β-BaO₂H₂ (001) on top of paraelectric BaAl₂O₄ (101̄0) by ML-r2SCAN+rVV10 (remark: this method failed a lab check) => work of separation 1.77 J/m²